Approximate values from a learned model for real and hypothetical materials (not simulated directly):

BaSrAl2I2O12 (P-1) was studied in ML-r²SCAN (remark: without LO-TO splitting), where its highest zone-center phonon equals 809 cm-1.
CaTi(NbO<sub>4</sub>)<sub>2</sub> (C2/m) was studied in ML-r²SCAN (remark: without LO-TO splitting), where its highest zone-center phonon equals 895 cm-1.
Ra<sub>2</sub>CuO<sub>2</sub>Cl (R-3m) was studied in ML-r²SCAN (remark: without LO-TO splitting), where its highest zone-center phonon equals 635 cm-1.
Within ML-r2SCAN+rVV10, PtIn<sub>2</sub>Se<sub>5</sub> (R-3m) (remark: without LO-TO splitting) is found to have a highest zone-center phonon of 230 cm-1.
Within ML-r²SCAN, Ca2MoO5 (C2/m) (remark: without LO-TO splitting) is found to have a highest zone-center phonon of 940 cm-1.
ZrPbO<sub>4</sub> (I-4m2) was studied in ML-r²SCAN (remark: without LO-TO splitting), where its highest zone-center phonon equals 658 cm-1.
TaBe<sub>2</sub>Te<sub>2</sub>Ir<sub>2</sub>Se<sub>4</sub> (Pnma) was studied in ML-r2SCAN+rVV10 (remark: without LO-TO splitting), where its highest zone-center phonon equals 583 cm-1.
Fe<sub>4</sub>Re<sub>4</sub>Ge<sub>3</sub>B<sub>3</sub> (I-43d) was studied in ML-r²SCAN (remark: without LO-TO splitting), where its highest zone-center phonon equals 669 cm-1.